## amorphous Al52Lu48 oxide
ML-r²SCAN results
remark: a learned potential made the glass
static dielectric constant: 11.6

## amorphous Ge18S73Se9
ML-r²SCAN results
remark: a learned potential made the glass
static dielectric constant: 5.37

## amorphous Hf44Lu31Si25 oxide
ML-r²SCAN results
remark: a learned potential made the glass
static dielectric constant: 13.1

## Si–Ba–Al–O–N glass (30.5 at.% Si, 6 at.% Ba, 3.6 at.% Al, 34.7 at.% O and 25.1 at.% N)
ML-r²SCAN results
remark: a learned potential made the glass
static dielectric constant: 8.2